Estimated by a model fitted to DFT

With ML-DFT-r2SCAN, we obtain for As hopping between interstitial positions in silicon dioxide (SiO$_2$) [No. 154] (α-quartz, q = 0) a migration barrier of 0.71 eV.